Task: estimate the ML-r2SCAN+rVV10 result for Pnma Pt2Ge3(100) on Pm-3m KTaO3(110) (remark: this method failed a lab check).
Answer: interfacial work of separation 1.0 J/m2

Task: estimate the ML-r2SCAN+rVV10 result for ZnSe2 (100) [Pa-3] grown on Sr2NI (10-14) [R-3m] (remark: this method failed a lab check).
Answer: interfacial work of separation 0.8 J/m2

Task: estimate the ML-r2SCAN+rVV10 result for TiAl3 (112) [I4/mmm] grown on CeO2 (111) [Fm-3m] (remark: this method failed a lab check).
Answer: interfacial work of separation 2.2 J/m2

Task: estimate the ML-r2SCAN+rVV10 result for NbAs (001) [I4_1md] grown on CdSe (100) [F-43m] (remark: this method failed a lab check).
Answer: interfacial work of separation 2.5 J/m2